Estimates from a network trained on simulations for materials that may not exist

ML-r²SCAN+U predicts that BaCr2O6 [C2/m] has a logarithmic derivative of the magnetic moment with respect to volume of 0.16.